Estimated by a model fitted to DFT

formula & theory & remark & work of separation [J/m²] \\
\hline
Fm-3m CoSi2(110) on I-42d CaGeN2(001) & ML-estimated r2SCAN+rVV10 & this method failed a lab check: work of separation & 2.51 \\
Al (001) deposited on TiO$_2$ (101) (anatase structure) & ML-estimated r2SCAN+rVV10 & this method failed a lab check: a work of adhesion's change between two substrates & 1.01 \\
Pm-3m FeNi3(111) on Fd-3m C(111) & ML-estimated r2SCAN+rVV10 & this method failed a lab check: work of separation & 5.05 \\
Cu$_3$Sn (100) (Pmmn)/NbGa$_3$ (101) (I4/mmm) & ML-estimated r2SCAN+rVV10 & - & 2.68 \\
Pm-3n W(100) on I41/a CaMoO4(001) & ML-estimated r2SCAN+rVV10 & this method failed a lab check: work of separation & 2.26 \\
Pt (111) (Fm$\bar{3}$m)/InGaAs$_2$ (001) (P$\bar{4}$m2) [zincblende (100)] & ML-estimated r2SCAN+rVV10 & this method failed a lab check: work of separation & 2.43 \\
NbB$_2$ (0001) (P6/mmm)/Li$_2$S (111) (Fm$\bar{3}$m) & ML-estimated r2SCAN+rVV10 & this method failed a lab check: work of separation & 0.96 \\
SrAg$_5$ (10$\bar{1}$0) (P6/mmm)/ZrSi$_2$ (010) (Cmcm) & ML-estimated r2SCAN+rVV10 & - & 2.29 \\
NiSi (111) (Pnma)/Nb$_5$Te$_4$ (100) (I4/m) & ML-estimated r2SCAN+rVV10 & - & 0.89 \\
Li (110) deposited on SiC (110) (zinc blende structure) & ML-estimated r2SCAN+rVV10 & this method failed its lab check & 2.27 \\
CuAu (101) deposited on CaF$_2$ (110) (fluorite type) & ML-estimated r2SCAN+rVV10 & this method failed a lab check: a work of adhesion's change between two substrates & 0.52 \\
Pd (100) (Fm$\bar{3}$m)/HgF$_2$ (111) (Fm$\bar{3}$m) & ML-estimated r2SCAN+rVV10 & this method failed a lab check: work of separation & 1.38 \\
SrNb$_4$O$_6$ (001) (P4/mmm)/LiO (10$\bar{1}$2) (P6$_3$/mmc) & ML-estimated r2SCAN+rVV10 & this method failed a lab check: work of separation & 1.53 \\
SnO$_2$ (101) (P4$_2$/mnm)/RuAs$_2$ (010) (Pnnm) & ML-estimated r2SCAN+rVV10 & - & 1.43 \\
CaAg (010) (Cmcm)/NbTe$_4$ (111) (P4/mcc) & ML-estimated r2SCAN+rVV10 & - & 1.64 \\
TiSb$_2$ (110) (I4/mcm)/Ba$_2$ZnN$_2$ (001) (I4/mmm) & ML-estimated r2SCAN+rVV10 & this method failed a lab check: work of separation & 0.98 \\
ZrMo$_2$ (100) (Fd$\bar{3}$m)/W (110) (Im$\bar{3}$m) & ML-estimated r2SCAN+rVV10 & - & 5.18 \\
Cmcm NiB(010) on P6/mmm ScB2(11-20) & ML-estimated r2SCAN+rVV10 & - & 3.3 \\
Cu (100) (Fm$\bar{3}$m)/W$_2$B (001) (I4/mcm) & ML-estimated r2SCAN+rVV10 & - & 4.7 \\
LiRhO$_2$ (10$\bar{1}$4) (R$\bar{3}$m)/AgInS$_2$ (110) (I$\bar{4}$2d) & ML-estimated r2SCAN+rVV10 & - & 1.24 \\
Li (100) (Im$\bar{3}$m)/Mo$_5$Ge$_3$ (100) (I4/mcm) & ML-estimated r2SCAN+rVV10 & - & 2.09 \\
CaZn$_2$As$_2$ (0001) (P$\bar{3}$m1)/CaZn$_2$P$_2$ (0001) (P$\bar{3}$m1) & ML-estimated r2SCAN+rVV10 & - & 1.46 \\
Nb$_5$Si$_3$ (110) (I4/mcm)/HoS (100) (Fm$\bar{3}$m) & ML-estimated r2SCAN+rVV10 & - & 2.17 \\
YGe (010) (Cmcm)/ZnSnP$_2$ (110) (I$\bar{4}$2d) & ML-estimated r2SCAN+rVV10 & this method failed a lab check: work of separation & 1.71 \\